Properties predicted by machine learning for known or invented materials (not simulated directly)

[ML-DFT (r2SCAN)] Ti2GeO2 (P1, No. 1): interband ε2 (0.75 eV) = 24.6
[ML-DFT (r2SCAN)] BaLi2Mg2SiSn (Amm2, No. 38): interband ε2 (0.75 eV) = 2.66
[ML-DFT (r2SCAN)] BaAuIn6 (P4/mmm): interband ε2 (0.75 eV) = 42.6
[ML-r2SCAN+rVV10] La35In4Te28Pd5Au8 (P-4m2): interband ε2 (0.75 eV) = 21.9